{"formula": "Ti3Zn2CoMo6C6(0001)", "sg": "R-3m, no. 166", "xc": "an ML model of the study of adsorption in HSE06+D4 (starting from r2SCAN's structures)", "E_ads of OH (HSE06+D4) [eV]": -0.48}
{"formula": "Rh7WSi16(11-21)", "sg": "P3_121, no. 152", "xc": "ML-RPBE", "RPBE ΔE_ads(*H) [eV]": -0.31}
{"formula": "MnZn(100)", "sg": "P4/mmm, no. 123", "xc": "ML-BEEF-vdW, on RPBE's structures", "BEEF-vdW adsorption energy of HCOO [eV]": -1.92}
{"formula": "Ti3IrO(010)", "sg": "Cmcm, no. 63", "xc": "ML-DFT-r2SCAN", "adsorption energy of OOH calculated with the r²SCAN functional [eV]": 1.45}
{"formula": "Ca2AuZn3(001)", "sg": "Fmmm, no. 69", "xc": "ML-RPBE", "RPBE ΔE_ads(*S) [eV]": -2.22}
{"formula": "Mg2Co3Si5", "sg": "C2/c", "case": "(001) surface", "xc": "an ML model of the study of adsorption in HSE06+D4 (starting from r2SCAN+rVV10's structures)", "ΔE_O* (HSE06+D4) [eV]": -1.14}
{"formula": "AlTi4N5(0001)", "sg": "P3m1, no. 156", "xc": "an ML model of the study of adsorption in HSE06+D4 (starting from r2SCAN's structures)", "ΔE_O* (HSE06+D4) [eV]": -1.53}
{"formula": "TiSc7C4N4(01-12)", "sg": "R3m, no. 160", "xc": "an ML model of the study of adsorption in HSE06+D4 (starting from r2SCAN+rVV10's structures)", "ΔE_H* (HSE06+D4) [eV]": -1.49}
{"formula": "AuZr6N4(151)", "sg": "Cmcm, no. 63", "xc": "ML-RPBE", "RPBE-calculated adsorption energy E_ads for OH [eV]": -2.14}
{"formula": "Ti10MnC3N2(31-1)", "sg": "C2, no. 5", "xc": "an ML model of the study of adsorption in HSE06 (starting from r2SCAN's structures)", "HSE06 adsorption energy of H [eV]": -1.34}
{"formula": "Cu2Au4Zn3", "sg": "C2/m", "case": "(311) surface", "xc": "ML-RPBE", "RPBE ΔE_ads(*O) [eV]": 0.95}
{"formula": "Ge2ZnIn(110)", "sg": "Fm-3m, no. 225", "xc": "ML-RPBE", "RPBE-calculated adsorption energy E_ads for CO [eV]": -0.11}